{"formula": "non-crystalline silicon calcium boron oxynitride (Ca/(Si+Ca+B) = 0.33, B/(Si+Ca+B) = 0.26, N/(N+O) = 0.28)", "xc": "ML-r2SCAN", "remark": "a learned potential made the glass", "static relative permittivity": 8.3}
{"formula": "non-crystalline Ta0.43Si0.42La0.1Hf0.05O2.165", "xc": "ML-r2SCAN", "remark": "a learned potential made the glass", "static relative permittivity": 10.8}
{"formula": "non-crystalline Ti0.69Te0.16Ta0.15O2.075", "xc": "ML-r2SCAN", "remark": "a learned potential made the glass", "static relative permittivity": 26.6}
{"formula": "non-crystalline Si0.8Hf0.2O2", "xc": "ML-r2SCAN", "remark": "a learned potential made the glass", "static relative permittivity": 5.32}